According to ML-r2SCAN+rVV10, LaCo2As3 in P21, No. 4 has a Drude plasma energy ħΩ_p of 2.28 eV.
At the ML-r2SCAN+rVV10, from the Fermi surface level, V5W3Se14 in R3 shows a ⟨ωp⟩ of 0.37 eV.
At the ML-r2SCAN+U level, Ca2CoPtO6 in P-1, No. 2 shows a Drude plasma energy ħΩ_p of 1.20 eV.
According to ML-DFT-r2SCAN, Sr2ScNi in Pnma, No. 62 has a Drude plasma energy ħΩ_p of 1.69 eV.
At the ML-DFT-r2SCAN level, MnRhBi4 in P-1 shows a Drude plasma energy ħΩ_p of 2.64 eV.
According to ML-DFT-r2SCAN, Zr3Nb4Zn2 in I4/mmm has a Drude plasma energy ħΩ_p of 4.21 eV.
According to ML-DFT-r2SCAN, ErPdTl in P-62m has a Drude plasma energy ħΩ_p of 3.73 eV.
According to ML-DFT-r2SCAN, Y18Sc6Al15In5Ge4 in Pmm2, No. 25 has a Drude plasma energy ħΩ_p of 1.85 eV.
At the ML-DFT-r2SCAN level, Nd4B4C4TeSe2 in Cmce shows a Drude plasma energy ħΩ_p of 2.29 eV.
According to ML-DFT-r2SCAN, NiAl4 in R-3m, No. 166 has a Drude plasma energy ħΩ_p of 6.13 eV.
At the ML-DFT-r2SCAN level, Y6C2SeS3 in C2/m, No. 12 shows a Drude plasma energy ħΩ_p of 3.73 eV.
According to ML-DFT-r2SCAN, Li14Fe21Re2Rh24W in Immm has a Drude plasma energy ħΩ_p of 2.91 eV.